Calculated results with some random noise added

Task: estimate the approximate hybrid DFT (HSE06) result for the complex formed by Ga replacing Sn and an O vacancy (Ga_Sn–V_O) in alpha-SnO (P4/nmm, tetragonal).
Answer: E_bind (> 0 is attractive) for Fermi level at the valence band maximum 0.22 eV

Task: estimate the approximate hybrid DFT (HSE06) result for the complex formed by Li replacing Zn and an O vacancy (Li_Zn–V_O) in zincite (ZnO) (remark: Li_Zn probably holds its hole too weakly here).
Answer: E_bind (> 0 is attractive) for Li_Zn (q = -1) + V_O (q = +2) ⇌ (Li_Zn-V_O) (q = +1) 1.43 eV

Task: estimate the approximate hybrid DFT (HSE06) result for F on O's site next to Hf on Al's site in alpha-Al2O3 (R-3c).
Answer: (2+/+) thermodynamic transition level below the conduction band edge 1.75 eV

Task: estimate the approximate hybrid DFT (HSE06) result for the complex formed by Si replacing La and an O interstitial (Si_La–Oᵢ) in hexagonal La₂O₃.
Answer: E_bind (> 0 is attractive) for Si_La (q = +1) + Oᵢ (q = 0) ⇌ (Si_La-Oᵢ) (q = +1) -0.57 eV

Task: estimate the approximate hybrid DFT (HSE06) result for the complex formed by Nb replacing Hf and a Hf vacancy (Nb_Hf–V_Hf) in m-HfO₂ (remark: Nb_Hf–v_Hf(-4) may not be converged; Nb_Hf–v_Hf can rearrange into a lower defect).
Answer: (3−/4−) thermodynamic transition level above the valence band edge 5.27 eV

Q: What does approximate hybrid DFT (HSE06) give for interstitial N next to interstitial O in 4H-SiC (P63mc) (remark: N_i–O_i can rearrange into a lower defect; N_i can rearrange into a lower defect)?
A: The E_bind (> 0 is attractive) for Nᵢ (q = -1) + Oᵢ (q = 0) ⇌ (Nᵢ-Oᵢ) (q = -1) is 2.08 eV.

Q: What does approximate hybrid DFT (HSE06) give for C on Si's site next to C on Si's site in β-Si3N4 (P63/m)?
A: The (+/0) thermodynamic transition level below the conduction band edge is 4.44 eV.

Q: What does approximate hybrid DFT (HSE06) give for As on Si's site next to P on Si's site in α-quartz SiO2 (P3221) (remark: the host may rearrange around As_Si–P_Si(-2))?
A: The E_bind (> 0 is attractive) for Fermi level at the conduction band minimum is 0.28 eV.

Q: What does approximate hybrid DFT (HSE06) give for Mg on Ga's site next to interstitial F in wurtzite GaN (P63mc) (remark: Mg_Ga–F_i can rearrange into a lower defect; F_i can rearrange into a lower defect)?
A: The E_bind (> 0 is attractive) for neutral defects is 2.21 eV.

Q: What does approximate hybrid DFT (HSE06) give for B on Ga's site next to Cu on Ga's site in zinc-blende GaAs (F-43m)?
A: The E_bind (> 0 is attractive) for B_Ga (q = 0) + Cu_Ga (q = 0) ⇌ (B_Ga-Cu_Ga) (q = 0) is 0.06 eV.

Q: What does approximate hybrid DFT (HSE06) give for the complex formed by B replacing Ge and Sn replacing Ge (B_Ge–Sn_Ge) in zinc-blende SiGe (F-43m, cubic) (an ordered alloy) (remark: B_Ge–Sn_Ge(-1) can rearrange into a lower defect; Sn_Ge(0) can rearrange into a lower defect)?
A: The E_bind (> 0 is attractive) for Fermi level at the valence band maximum is 0.21 eV.

Task: estimate the approximate hybrid DFT (HSE06) result for In hopping between interstitial positions in WSe₂ (P6₃/mmc, hexagonal) (bulk 2H, q = +1) (remark: r2SCAN's barrier changed by -0.24 eV from the smaller supercell to the larger, so it may not be converged in the cell's size).
Answer: migration barrier in the (0 0 1) plane 0.99 eV